1. Ta2Ni3S8 in Pbam, neutral vacancy on the sulfur sublattice, sulfur-rich environment: ML-r²SCAN+rVV10 formation energy 2.27 eV